Surrogate-model predictions

According to estimated r²SCAN+rVV10, HgPo(110) on a Rh<sub>2</sub>S<sub>3</sub>(100) substrate (remark: this method failed a lab check: work of separation) has an ideal work of separation of 1.06 J m-2. According to estimated r²SCAN+rVV10, ZrSi<sub>2</sub>(021) on an Ir(111) substrate has an ideal work of separation of 4.67 J m-2. According to estimated r²SCAN+rVV10, AuSn(10-11) on a CoGa(110) substrate has an ideal work of separation of 2.18 J m-2. According to estimated r²SCAN+rVV10, Pm-3m NdHg(111) on I4/mmm Na4OI2(001) (remark: this method failed a lab check: work of separation) has an ideal work of separation of 0.4 J m-2. At the estimated r²SCAN+rVV10 level, tetragonal BaTiO<sub>3</sub>(100) on a Ba<sub>2</sub>SnO<sub>4</sub>(001) substrate shows an ideal work of separation of 2.77 J m-2. At the estimated r²SCAN+rVV10 level, P-6m2 LiPd(10-11) on Fd-3m PrMg2(111) shows an ideal work of separation of 1.99 J m-2. According to estimated r²SCAN+rVV10, WB(001) on a Ti<sub>2</sub>N(110) substrate has an ideal work of separation of 4.44 J m-2. At the estimated r²SCAN+rVV10 level, TiAl(001) on a LaCuOS(102) substrate (remark: this method failed a lab check: work of separation) shows an ideal work of separation of 2.45 J m-2. According to estimated r²SCAN+rVV10, MgO(100) on a BaSe(100) substrate has an ideal work of separation of 0.42 J m-2. At the estimated r²SCAN+rVV10 level, TbHg(100) on a B<sub>6</sub>P(10-11) substrate (remark: this method failed a lab check: work of separation) shows an ideal work of separation of 3.59 J m-2. According to estimated r²SCAN+rVV10, P-3m1 Ta2C(01-11) on Pm-3m Ba3SnO(110) has an ideal work of separation of 1.37 J m-2. At the estimated r²SCAN+rVV10 level, Zr<sub>3</sub>Al<sub>3</sub>C<sub>5</sub>(0001) on a PbSb<sub>2</sub>O<sub>6</sub>(11-20) substrate (remark: this method failed a lab check: work of separation) shows an ideal work of separation of 3.01 J m-2. According to estimated r²SCAN+rVV10, VB<sub>2</sub>(10-12) on a CaMg<sub>2</sub>As<sub>2</sub>(10-11) substrate (remark: this method failed a lab check: work of separation) has an ideal work of separation of 1.65 J m-2. At the estimated r²SCAN+rVV10 level, NiSi<sub>3</sub>P<sub>4</sub>(100) on a ferroelectric orthorhombic ZrO<sub>2</sub>(100) substrate shows an ideal work of separation of 1.02 J m-2. According to estimated r²SCAN+rVV10, NiSb<sub>2</sub>(010) on a Cr<sub>5</sub>B<sub>3</sub>(101) substrate has an ideal work of separation of 2.68 J m-2. At the estimated r²SCAN+rVV10 level, ScAl<sub>3</sub>(111) on a TbZn(110) substrate shows an ideal work of separation of 2.22 J m-2. According to estimated r²SCAN+rVV10, PmPo(100) on a TaN(11-20) (P-62m) substrate has an ideal work of separation of 1.79 J m-2. At the estimated r²SCAN+rVV10 level, Ti<sub>3</sub>Ge(110) on a PdCu<sub>3</sub>(110) substrate shows an ideal work of separation of 3.58 J m-2. According to estimated r²SCAN+rVV10, PdHg(110) on a Si(111) substrate (remark: this method failed a lab check: work of separation) has an ideal work of separation of 2.33 J m-2. According to estimated r²SCAN+rVV10, SnO<sub>2</sub>(100) on a HfSe<sub>2</sub>(0001) substrate has an ideal work of separation of 0.29 J m-2. At the estimated r²SCAN+rVV10 level, Ag(100) on a ferroelectric orthorhombic ZrO<sub>2</sub>(100) substrate (remark: this method failed a lab check: work of separation) shows an ideal work of separation of 0.68 J m-2. At the estimated r²SCAN+rVV10 level, P4/mbm Nb3B2(100) on P6222 CrSi2(10-10) (remark: this method failed a lab check: work of separation) shows an ideal work of separation of 5.49 J m-2. According to estimated r²SCAN+rVV10, ZrSiS(001) on a Co<sub>2</sub>B(211) substrate has an ideal work of separation of 1.64 J m-2. According to estimated r²SCAN+rVV10, PaAs<sub>2</sub>(001) on an AgScO<sub>2</sub>(01-12) substrate (remark: this method failed a lab check: work of separation) has an ideal work of separation of 1.48 J m-2.